Surrogate-model predictions

compound  space group  case  method  remark  result
zinc-blende SiGe  F-43m  interstitial Li next to interstitial N, an ordered alloy  estimated HSE06 hybrid DFT  shallow levels aren't counted  transition level below conduction band (+1/0) 1.05 eV
HfSiO4  I4_1/amd  diffusion of interstitial Se, zircon-type, net charge 0  ML-r2SCAN meta-GGA  -  migration barrier 0.32 eV
4H-SiC  -  complex of an As-on-Si substitution and a H-on-Si substitution  ML-predicted HSE06 hybrid DFT  -  binding energy (positive if they attract) (As_Si(+1) + H_Si(-3) → As_Si–H_Si(-2)) 1.47 eV
monoclinic HfO2  -  complex of a Lu-on-Hf substitution and the Hf vacancy  ML-estimated HSE06 hybrid DFT  shallow levels aren't counted  transition level below conduction band (-1/-3) 3.51 eV
beta-Si3N4  P6_3/m  complex of a Zn-on-Si substitution and the Si vacancy  ML-estimated HSE06 hybrid DFT  shallow levels aren't counted  transition level above valence band (-2/-3) 2.38 eV
SnO  P4/nmm  diffusion of interstitial Si, tetragonal, net charge 0  ML-estimated r2SCAN meta-GGA  -  migration barrier 0.91 eV
m-ZrO2  -  complex of a Sn-on-Zr substitution and an interstitial Ni atom  ML-estimated HSE06 hybrid DFT  shallow levels aren't counted  transition level below conduction band (+3/+2) 4.37 eV
bixbyite In2O3  Ia-3  complex of a Sr-on-In substitution and the O vacancy  ML-HSE06 hybrid DFT  -  binding energy (positive if they attract) (Fermi level at the host's own trapped hole's level) 0.33 eV
low quartz (SiO2)  -  complex of a F-on-O substitution and interstitial O  ML-estimated HSE06 hybrid DFT  -  binding energy (positive if they attract) (Fermi level at the valence band's top) -0.41 eV
Ge  -  complex of a substitutional In dopant and a substitutional Te dopant  ML-estimated HSE06 hybrid DFT  -  binding energy (positive if they attract) (Fermi level at the valence band's top) 0.89 eV
AlN  -  complex of a W-on-Al substitution and a Zn-on-Al substitution  ML-estimated HSE06 hybrid DFT  -  binding energy (positive if they attract) (Fermi level at the valence band's top) 0.51 eV
alpha-Al2O3  R-3c  interstitial N next to interstitial Ni  ML-HSE06 hybrid DFT  -  binding energy (positive if they attract) (N_i(+2) + Ni_i(+2) → N_i–Ni_i(+4)) -1.18 eV
zinc-blende GaP  F-43m  C on Ga's site next to a vacancy of Ga  ML-estimated HSE06 hybrid DFT  shallow levels aren't counted  transition level above valence band (-1/-2) 0.84 eV
GaN  -  complex of a Fe-on-Ga substitution and an interstitial O atom  ML-predicted HSE06 hybrid DFT  -  binding energy (positive if they attract) (Fe_Ga(0) + O_i(0) → Fe_Ga–O_i(0)) 0.21 eV
hexagonal La2O3  P-3m1  complex of a Cu-on-La substitution and a Sr-on-La substitution  ML-HSE06 hybrid DFT  -  binding energy (positive if they attract) (Cu_La(-1) + Sr_La(-1) → Cu_La–Sr_La(-2)) 0.1 eV
ordered Hf0.5Zr0.5O2  Pc  complex of a B-on-Zr substitution and a Li-on-Hf substitution, ordered alloy structure  estimated HSE06 hybrid DFT  -  binding energy (positive if they attract) (Fermi level at the host's own trapped hole's level) 1.17 eV
h-BN  P6_3/mmc  complex of a Be-on-B substitution and a Li-on-B substitution  ML-predicted HSE06 hybrid DFT  shallow levels aren't counted  transition level above valence band (-2/-3) 4.17 eV
cubic Y2O3  Ia-3  complex of a Cd-on-Y substitution and an interstitial Na atom  surrogate HSE06 hybrid DFT  -  binding energy (positive if they attract) (Cd_Y(-1) + Na_i(-1) → Cd_Y–Na_i(-2)) 1.2 eV
BAs  F-43m  diffusion of interstitial Ta, zinc-blende, net charge +4  ML-HSE06 hybrid DFT  -  migration barrier 2.49 eV
CuAu-type In0.5Ga0.5As  -  complex of a Ge-on-Ga substitution and a Ti-on-Ga substitution, ordered alloy structure  ML-estimated HSE06 hybrid DFT  -  binding energy (positive if they attract) (Ge_Ga(+1) + Ti_Ga(+1) → Ge_Ga–Ti_Ga(+2)) -0.28 eV
tetragonal SrTiO3  -  complex of an Ag-on-Ti substitution and a Sc-on-Ti substitution  estimated HSE06 hybrid DFT  shallow levels aren't counted  transition level above valence band (+1/0) 0.39 eV
Si  -  complex of a substitutional Cr dopant and an interstitial H atom  ML-predicted HSE06 hybrid DFT  -  binding energy (positive if they attract) (Cr_Si(0) + H_i(+1) → Cr_Si–H_i(+1)) 1.05 eV
monoclinic Ga2O3  -  complex of a Cl-on-O substitution and an interstitial C atom  ML-estimated HSE06 hybrid DFT  -  binding energy (positive if they attract) (Cl_O(+1) + C_i(+1) → Cl_O–C_i(+2)) -0.81 eV
rutile (TiO2)  -  complex of an Al-on-Ti substitution and a C-on-Ti substitution  ML-predicted HSE06 hybrid DFT  -  binding energy (positive if they attract) (Al_Ti(-1) + C_Ti(0) → Al_Ti–C_Ti(-1)) 0.26 eV
sinoite (Si2N2O)  -  complex of an As-on-N substitution and a F-on-O substitution  estimated HSE06 hybrid DFT  -  binding energy (positive if they attract) (between neutral defects) 0.53 eV
zircon-type ZrSiO4  -  complex of a Zn-on-Si substitution and the Si vacancy  ML-HSE06 hybrid DFT  shallow levels aren't counted  transition level below conduction band (+1/0) 5.9 eV
GeO2  P3_121  diffusion of interstitial Ag, α-quartz, doubly positive  surrogate r2SCAN meta-GGA  -  migration barrier 0.28 eV
rutile SnO2  -  complex of a B-on-Sn substitution and a Ca-on-Sn substitution  ML-predicted HSE06 hybrid DFT  shallow levels aren't counted  transition level below conduction band (+1/0) 2.25 eV
ZnS  F-43m  diffusion of interstitial Si, zinc-blende, net charge 0  ML-HSE06 hybrid DFT  -  migration barrier 0.79 eV
2H-WS2  P6_3/mmc  complex of a Hf-on-W substitution and a Na-on-W substitution  ML-predicted HSE06 hybrid DFT  -  binding energy (positive if they attract) (Fermi level at the valence band's top) 1.06 eV
2H-WSe2  P6_3/mmc  complex of a Ge-on-W substitution and the Se vacancy  ML-HSE06 hybrid DFT  shallow levels aren't counted  transition level below conduction band (0/-1) 1.18 eV
ZnO  -  diffusion of interstitial Ti, triply positive  ML-estimated r2SCAN meta-GGA  -  migration barrier 1.15 eV